## ScCu on diamond(001)
ML-r2SCAN with HSE06 band edges results
remark: this method failed a lab check
electron barrier: 4.1 eV

## ZrIr2 on Ga2AsP(001)
ML-r2SCAN with HSE06 band edges results
remark: this method failed a lab check
electron barrier: 0.8 eV

## RhSb on InAlP2(001)
ML-r2SCAN with HSE06 band edges results
remark: this method failed a lab check
electron barrier: 1.2 eV

## MgPd on GaAs(001)
ML-r2SCAN with HSE06 band edges results
remark: this method failed a lab check
electron barrier: 0.6 eV

## AuZn on AlAs(110)
ML-r2SCAN with HSE06 band edges results
remark: this method failed a lab check
electron barrier: 1.2 eV

## RhSn₂/Ge(111) interface
ML-r2SCAN with HSE06 band edges results
remark: this method failed a lab check
electron barrier: 0.7 eV

## Yb3Si5 on 4H-SiC(000-1)
ML-r2SCAN with HSE06 band edges results
remark: this method failed a lab check
electron barrier: 2.2 eV

## HfNi2Ga on AlGaN2(000-1)
ML-r2SCAN with HSE06 band edges results
remark: this method failed a lab check
electron barrier: 2.1 eV

## VGe₂/AlGaAs₂(110) interface
ML-r2SCAN with HSE06 band edges results
remark: this method failed a lab check
electron barrier: 0.9 eV

## Ti₂AlC/Si(001) interface
ML-r2SCAN with HSE06 band edges results
remark: this method failed a lab check
electron barrier: 0.3 eV

## Lu₅Si₃/InGaAs₂(001) interface
ML-r2SCAN with HSE06 band edges results
remark: this method failed a lab check
electron barrier: -0.3 eV

## TaNi₂Ga/6H-SiC(0001̄) interface
ML-r2SCAN with HSE06 band edges results
remark: this method failed a lab check
electron barrier: 1.1 eV